1. zinc hafnium nitride (ZnHfN) [Imm2]: ML-DFT (r2SCAN) E_f -1.15 eV per atom
2. lanthanum scandium oxide (La3Sc5O12) [Ia-3d], (1 1 0) face: ML-DFT (r2SCAN) E_vac − E_VBM 5.13 eV
3. GeTe [I-42d]: ML-DFT (r2SCAN) ε_elec from r2SCAN 24.0
4. La6Cd4Si3Ni5 [P4/nmm]: ML-DFT (r2SCAN) Drude plasma frequency 2.39 eV
5. TiS2/1L-WS2: ML-r2SCAN+rVV10 with HSE06 band edges (remark: this method failed a lab check) electron Schottky barrier 1.90 eV
6. CuP4S4I [Cmce]: ML-r2SCAN+rVV10 hole effective mass 2.19 m₀
7. K6Li2TePt4W3O24 [P-4m2]: ML-DFT (r2SCAN) (remark: without LO-TO splitting) maximum zone-center phonon frequency (no LO-TO splitting) 867 cm^-1
8. Zr4TiNiSb3 [Pmmm], (021) surface: ML-DFT (r2SCAN) ΔE_H* (r2SCAN) -1.28 eV
9. yttrium molybdenum rhenium selenide (YMo5ReSe8) [P1]: ML-r2SCAN+rVV10 (remark: without LO-TO splitting) maximum zone-center phonon frequency (no LO-TO splitting) 327 cm^-1
10. Al9In4Ga3Se16 [P-1]: ML-r2SCAN+rVV10 bulk elastic modulus 26.9 GPa
11. Mg0.7Al0.3O1.15 on a 1L-MoTe2 substrate: ML-r2SCAN with hybrid band edges (remark: a learned potential made the glass; this method failed a lab check) conduction band offset of Mg0.7Al0.3O1.15 with respect to MoTe2 2.37 eV
12. rubidium scandium plutonium selenide (Rb2ScPuSe4) [P2/m], (1 0 -2) face: ML-r2SCAN+rVV10 γ_surf 0.49 J/m2
13. zirconium titanium nitride (Zr8Ti9N11) [R3m]: ML-DFT (r2SCAN) predicted bandgap energy 0.00 eV
14. InGeSe (10-14) surface [R-3m]: an ML model of the study of adsorption in HSE06 (starting from r2SCAN's structures) S adsorption energy (HSE06) 0.08 eV
15. HfGeF8 (0 1 1) surface [Pbcm], from the bulk band edges: ML-r2SCAN+rVV10 E_vac − E_VBM 11.20 eV
16. fcc Pd, Ca as a dilute alloying solute: ML-DFT (r2SCAN) ΔH_sol (elemental solute reference) -1.88 eV
17. zirconium silicide (Zr6Si11) [Amm2]: ML-DFT (r2SCAN) predicted bandgap energy 0.00 eV
18. CrAgP2S6 bilayer: ML-r2SCAN+rVV10 (remark: this method failed a lab check) ideal work of separation 0.252 J/m2
19. LaTaO4 [P21/c], interstitial H: an ML model of the study of a defect (r2SCAN, against HSE06's band edges) (remark: further charges may be stable) ΔHf of the defect at EF = E_VBM + Eg/2 in its most favorable growth limit 0.13 eV
20. LuSe3 bilayer: ML-r2SCAN+rVV10 (remark: this method failed a lab check) ideal work of separation 0.385 J/m2
21. Co(0001) in contact with LaGaO3(010): ML-r2SCAN+rVV10 with HSE06 band edges electron Schottky barrier 2.69 eV
22. amorphous silicon boron aluminum lanthanum oxide (Si0.59B0.25Al0.1La0.06O1.795): ML-DFT (r2SCAN) (remark: a learned potential made the glass) total dielectric constant (electronic + ionic) 4.91
23. amorphous Mg0.7Al0.3S1.15 on 3C-SiC: ML-r2SCAN with hybrid band edges (remark: a learned potential made the glass; this method failed a lab check) conduction band offset of Mg0.7Al0.3S1.15 with respect to 3C-SiC 2.46 eV
24. MnNi15Ge2As2 (1 0 2) surface [I4/mcm]: ML-DFT (r2SCAN) work function 4.63 eV